At the ML-DFT-HSE06 level, CsCaDySe₃ (P2₁/c, monoclinic) shows an electronic polarizability αe of 23.9 Å³ per formula unit.

According to ML-DFT-r2SCAN, La₁₂Co₆Ir₂Pb₃ (P2₁/c, monoclinic) has a V/N of 26.9 Å³ per atom.

According to ML-DFT-r2SCAN, MgIrCu (Imma, orthorhombic) has an ε″ (interband, 3 eV) of 12.2.

At the ML-r²SCAN shifted to the HSE06 gap level, NaNiB5O9 (P21/c) shows an Abbe no. of 76.

According to ML-r²SCAN+rVV10, C₁₀H₂₂Br₂CuN₂O₈S₂ (P1̄, triclinic) has an energy offset ΔE to the next same-spin valence band of 0.416 eV.

At the ML-DFT-r2SCAN level, Zn₃InN₃ (R3m, rhombohedral) shows an unscreened intraband plasma energy of 1.70 eV.

At the ML-r²SCAN+rVV10 level, C₂₄H₄₂Yb₂Au₂Pd (P1̄, triclinic) shows a gap to the next-higher conduction band of 0.58 eV.

According to ML-DFT-r2SCAN, La₂Rh₄SnSb₃ (P4̄m2, tetragonal) has an imaginary relative permittivity (2nk) at 633 nm of 13.3.